Predictions of a model fitted to DFT for materials that may not exist (not calculations):

Tl2Cd(SiO3)2 (space group R-3m)
functional: ML-r²SCAN+SOC
valence spin splitting coefficient α: 0.0000 eV Å

SiBiP (space group Cc)
functional: ML-r²SCAN+rVV10
mean sound speed: 1.96 km/s